Estimated by a model fitted to DFT

## rhombohedral TlErS2(0001) grown on β-ZrMo2O8(20-1)
ML-r2SCAN+rVV10 results
work of separation: 0.34 J/m²

## trigonal SrSb2O6(11-20) grown on orthorhombic PbO(100)
ML-r2SCAN+rVV10 results
work of separation: 0.47 J/m²